Calculated results with some random noise added

{"formula": "monoclinic ZrO2", "sg": "P21/c", "case": "Cl on O's site next to Ta on Zr's site", "xc": "approximate HSE", "binding energy of the complex for neutral pair from neutral constituents (energy released on pairing) [eV]": 0.43}
{"formula": "InGaZnO4", "sg": "P2/m", "case": "magnesium–gallium complex (Mg_Zn–Ga_Zn), ordered alloy structure", "xc": "approximate HSE", "binding energy of the complex for EF at midgap (energy released on pairing) [eV]": 0.16}
{"formula": "ordered Hf0.5Zr0.5O2", "sg": "Pc", "case": "oxygen–tantalum complex (O_i–Ta_Hf), ordered alloy structure", "xc": "approximate HSE", "binding energy of the complex for Ta_Hf^× + O_i′′ → (Ta_Hf–O_i)′′ (energy released on pairing) [eV]": 0.5}
{"formula": "4H-SiC", "sg": "P63mc", "case": "Mg on Si's site next to Sc on Si's site", "xc": "approximate HSE", "binding energy of the complex for Mg_Si′ + Sc_Si′ → (Mg_Si–Sc_Si)′′ (energy released on pairing) [eV]": -0.31}
{"formula": "monoclinic HfO2", "sg": "P2_1/c", "case": "magnesium–indium complex (Mg_Hf–In_Hf)", "xc": "approximate HSE", "remark": "the host may rearrange around In_Hf–Mg_Hf(+1); the host may rearrange around Mg_Hf(+1)", "binding energy of the complex for In_Hf^× + Mg_Hf^• → (In_Hf–Mg_Hf)^• (energy released on pairing) [eV]": 1.25}
{"formula": "alpha-Al2O3", "sg": "R-3c", "case": "yttrium–nitrogen complex (Y_Al–N_O)", "xc": "approximate HSE", "binding energy of the complex for EF at midgap (energy released on pairing) [eV]": -0.4}
{"formula": "α-quartz SiO2", "case": "potassium–carbon complex (K_i–C_O)", "xc": "approximate HSE", "remark": "C_O–K_i(+2) may not be converged", "binding energy of the complex for C_O^• + K_i^• → (C_O–K_i)^•• (energy released on pairing) [eV]": -0.03}
{"formula": "Si-I", "case": "carbon–gallium complex (C_i–Ga_Si)", "xc": "approximate HSE", "binding energy of the complex for EF at midgap (energy released on pairing) [eV]": 0.68}
{"formula": "zinc-blende GaAs", "sg": "F-43m", "case": "magnesium–arsenic complex (Mg_Ga–As_Ga)", "xc": "approximate HSE", "binding energy of the complex for As_Ga^• + Mg_Ga′ → (As_Ga–Mg_Ga)^× (energy released on pairing) [eV]": 0.34}
{"formula": "monoclinic Ga2O3", "case": "gallium–nitrogen complex (Ga_i–N_O)", "xc": "approximate HSE", "remark": "N_O–Ga_i(+4) may not be converged", "binding energy of the complex for Fermi level at the host's own trapped hole's level (energy released on pairing) [eV]": -3.37}
{"formula": "alpha-GaN", "case": "lithium–cadmium complex (Li_Ga–Cd_Ga)", "xc": "approximate HSE", "binding energy of the complex for EF at midgap (energy released on pairing) [eV]": -0.76}
{"formula": "quartz-type GeO2", "case": "yttrium–nitrogen complex (Y_Ge–N_O)", "xc": "approximate HSE", "remark": "N_O–Y_Ge can rearrange into a lower defect; the host may rearrange around N_O–Y_Ge(+1); Y_Ge can rearrange into a lower defect", "binding energy of the complex for EF at midgap (energy released on pairing) [eV]": 0.43}